As$_{4}$C$_{12}$Ca$_{4}$Mg$_{2}$Na in P-3m1 was studied in ML-r²SCAN, where its K$_{0}$ equals 87 GPa.